Machine-learning estimates, not calculations

Calculations on a Mg(0001) coating on Ca-terminated CaSnO3(010) (orthorhombic perovskite type) with ML-r²SCAN+rVV10 (remark: this method failed a lab check: a work of adhesion's change between two substrates) yield a work of interfacial separation per unit area of 1.05 J/m^2.

With ML-r²SCAN+rVV10, we obtain for MgB2(10-11)/Co2Si(001) an interface separation energy of 3.17 J/m^2.

With ML-r²SCAN+rVV10, we obtain for Ti5Te4(100)/Ta(100) an interface separation energy of 1.94 J/m^2.

With ML-r²SCAN+rVV10, we obtain for Sn(110)/LaCd(111) an interface separation energy of 2.46 J/m^2.

With ML-r²SCAN+rVV10, we obtain for MgCu2(111)/cubic CsPbBr3(100) (remark: this method failed a lab check: work of separation) an interface separation energy of 0.98 J/m^2.

With ML-r²SCAN+rVV10, we obtain for Mo2C(101)/KLuS2(0001) (remark: this method failed a lab check: work of separation) an interface separation energy of 0.5 J/m^2.

With ML-r²SCAN+rVV10, we obtain for LaSF(001)/PdSe2(001) an interface separation energy of 0.63 J/m^2.

With ML-r²SCAN+rVV10, we obtain for ZrC(100)/YPt3(100) an interface separation energy of 3.46 J/m^2.

With ML-r²SCAN+rVV10, we obtain for Rb2Se(110)/Si(110) an interface separation energy of 0.82 J/m^2.

Calculations on an Y(0001) coating on NaTaO3(010) (orthorhombic perovskite type) with ML-r²SCAN+rVV10 (remark: this method failed a lab check: a work of adhesion's change between two substrates) yield a work of interfacial separation per unit area of 1.25 J/m^2.

With ML-r²SCAN+rVV10, we obtain for Co2B(101)/Fe3Si(100) an interface separation energy of 4.61 J/m^2.

Calculations on MnAs(10-10)/ZrRh3(100) with ML-r²SCAN+rVV10 yield an interface separation energy of 3.24 J/m^2.

Calculations on Pt(111)/PrCd(111) with ML-r²SCAN+rVV10 yield an interface separation energy of 3.98 J/m^2.

With ML-r²SCAN+rVV10, we obtain for Ni(100)/LaSb(100) an interface separation energy of 2.39 J/m^2.

With ML-r²SCAN+rVV10, we obtain for Co2MnSi(110)/SrRuO3(100) an interface separation energy of 2.54 J/m^2.

Calculations on Ni3N(0001)/Mo(110) with ML-r²SCAN+rVV10 yield an interface separation energy of 5.36 J/m^2.